Neural-network predictions:

At the ML-r2SCAN level, orthorhombic MnFe₁₄Al in Cmmm, No. 65 shows a cohesive energy with spin-orbit coupling of 4.46 eV/atom.
At the ML-r²SCAN+rVV10 level, monoclinic HfAs₂Te in Pm, No. 6 shows a cohesive energy with spin-orbit coupling of 4.28 eV/atom.
According to ML-r2SCAN, orthorhombic Fe₉Co₄SiPt₅ in Cmmm, No. 65 has a cohesive energy with spin-orbit coupling of 5.00 eV/atom.
According to ML-r2SCAN, monoclinic InAsO₄ in P2₁/c, No. 14 has a cohesive energy with spin-orbit coupling of 4.32 eV/atom.
According to ML-r2SCAN, tetragonal Ca₂CuIO₆ in I4/mmm, No. 139 has a cohesive energy with spin-orbit coupling of 4.23 eV/atom.
According to ML-r2SCAN, monoclinic Sc₂Au₆In in C2/m, No. 12 has a cohesive energy with spin-orbit coupling of 4.13 eV/atom.
At the ML-r2SCAN level, hexagonal ZnAgBi in P6₃mc, No. 186 shows a cohesive energy with spin-orbit coupling of 1.94 eV/atom.
At the ML-r²SCAN+rVV10 level, In12GaSb7Se2S10 in P3m1 shows a cohesive energy with spin-orbit coupling of 3.21 eV/atom.
According to ML-r2SCAN, Sr2ZnPIr in I4/mmm has a cohesive energy with spin-orbit coupling of 3.65 eV/atom.
At the ML-r2SCAN level, orthorhombic Zr₃NiRh₂Sb₂Al in Amm2, No. 38 shows a cohesive energy with spin-orbit coupling of 5.38 eV/atom.
According to ML-r²SCAN+rVV10, monoclinic SrIn₃P₂ in C2/c, No. 15 has a cohesive energy with spin-orbit coupling of 3.29 eV/atom.
At the ML-r²SCAN+rVV10 level, tetragonal AlHf₃S₆ in I4₁/amd, No. 141 shows a cohesive energy with spin-orbit coupling of 5.67 eV/atom.
According to ML-r2SCAN, orthorhombic Zr₆MnRh₅ in Cmmm, No. 65 has a cohesive energy with spin-orbit coupling of 5.92 eV/atom.
At the ML-r2SCAN level, orthorhombic Y₂Zn₅Sb in Cmcm, No. 63 shows a cohesive energy with spin-orbit coupling of 2.82 eV/atom.
At the ML-r2SCAN level, V4Rh4Mo5 in C2/m shows a cohesive energy with spin-orbit coupling of 5.44 eV/atom.
According to ML-r2SCAN, LaGeBIrPt in P2/m has a cohesive energy with spin-orbit coupling of 5.91 eV/atom.